Compound & Space group & Theory & Birefringence at 589 nm \\
\hline
UGa3Co3N4O4 & I4/mmm & ML-r2SCAN+U shifted to the HSE06 gap & 0.29 \\
CsAgMnCl$_4$ & P2$_1$/m & ML-r2SCAN+U+rVV10 shifted to the HSE06 gap & 0.040 \\
Ba$_6$Fe$_2$PtRu$_3$O$_{18}$ & P3m1 & ML-r2SCAN shifted to the HSE06 gap & 0.52 \\
NbCuH$_{18}$C$_{17}$O$_7$ & C2/c & ML-r2SCAN+rVV10 shifted to the HSE06 gap & 0.237 \\
Ti4VO8 & Pnma & ML-r2SCAN+U shifted to the HSE06 gap & 0.71 \\
K4AgAuP2 & C2/m & ML-r2SCAN+rVV10 shifted to the HSE06 gap & 1.24 \\
SrZnOS & Pbca & ML-r2SCAN shifted to the HSE06 gap & 0.093 \\
YInSCl$_2$ & Pmmn & ML-r2SCAN+rVV10 shifted to the HSE06 gap & 0.145 \\
LuNb$_3$O$_9$ & P2$_1$/m & ML-r2SCAN shifted to the HSE06 gap & 0.106 \\
OsOBr2 & Immm & ML-r2SCAN+rVV10 shifted to the HSE06 gap & 2.31 \\
RaHfF$_6$ & R$\bar{3}$m & ML-r2SCAN shifted to the HSE06 gap & 0.0216 \\
AlSCl & C2/m & ML-r2SCAN+rVV10 shifted to the HSE06 gap & 0.102 \\
C11H11F3V2O4Te & P-1 & ML-r2SCAN+rVV10 shifted to the HSE06 gap & 0.38 \\
YCdAsO & P4/nmm & ML-r2SCAN shifted to the HSE06 gap & 0.231 \\
La$_6$Gd$_2$Mg$_3$Nb$_3$O$_{21}$ & Pca2$_1$ & ML-r2SCAN shifted to the HSE06 gap & 0.221 \\
BaW$_2$CrS$_4$ & I222 & ML-r2SCAN shifted to the HSE06 gap & 0.75 \\
KBiCuF$_6$ & C2/c & ML-r2SCAN shifted to the HSE06 gap & 0.051 \\
CdPtW$_2$S$_8$ & P4$_2$/mcm & an ML model of an independent-particle absorption spectrum (r2SCAN, shifted to HSE06's gap) & 0.38 \\
Li6O6RbTa & R-3m, No. 166 & ML-r2SCAN shifted to the HSE06 gap & 0.030 \\
Cs7RbTl7Mo8Cl48 & R3m & ML-r2SCAN+U shifted to the HSE06 gap & 0.115 \\
PbSrCr2O8 & P-3m1 & ML-r2SCAN shifted to the HSE06 gap & 0.062 \\
Sn6H6LiN3O4 & P21/c & ML-r2SCAN+rVV10 shifted to the HSE06 gap & 0.162 \\
TiV$_5$(PO$_4$)$_6$ & P1 & ML-r2SCAN+U shifted to the HSE06 gap & 0.39 \\
Cs3Ta2I9 & P63/mmc & ML-r2SCAN+rVV10 shifted to the HSE06 gap & 0.183 \\